Formula & Symmetry & System & Functional & Remark & Result \\
\hline
Am2YSnO & C2, No. 5 & - & ML-r2SCAN & - & plasma frequency 1.3 eV \\
La2SSe2 & Pnma, No. 62 & (120) face, from the bulk band edges & ML-HSE06 & - & VBM depth below vacuum 5.5 eV \\
NaTaO3/NaSbO3, pseudomorphic on K0.5Na0.5Ta0.5Nb0.5O3(001) & - & - & an ML model of a dielectric-dependent hybrid + spin-orbit coupling & this method failed a lab check & conduction-band offset (NaSbO3 minus NaTaO3) -1.6 eV \\
Ba4CuBi3Si19 & R3c & (21-31) surface & ML-r2SCAN & - & surface energy γ 0.8 J/m^2 \\